# Learned estimates of DFT results for materials that may not exist

formula, space group, functional, remark, result
"ZrO2(001) (P4_2/nmc) contacted by NbIr(101) (P4/mmm), coincidence cell 2", -, ML-r2SCAN+rVV10 with HSE06 band edges, this method failed a lab check, hole barrier height 4.48 eV
LaTlTeO6, P1, ML-r2SCAN+U and HSE06, -, Δn 0.105
Np5SnSb3Te, Cm, ML-r2SCAN+rVV10, -, ZPVE 18.2 meV/atom
RhSbO4, Cmcm, ML-r²SCAN, -, "predicted smallest direct band-gap energy Eg,dir 0.87 eV"
film of Pt(111) on N-terminated tungsten carbide-structured TaN(0001), -, ML-r2SCAN+rVV10, this method failed a lab check, contact angle 72 degrees
Zr2BaAg3, P4mm, ML-r²SCAN, -, transverse elastic wave velocity vt 1.88 km/s
Ba9Ra3Ca3ZnRu8O36, P-4b2, ML-r2SCAN shifted to the HSE06 gap, -, birefringence value (Δn) at λ = 589 nm 0.143
TaCr5Fe3Rh3, Immm, ML-r²SCAN, -, energy of the lowest plasmon mode 11.1 eV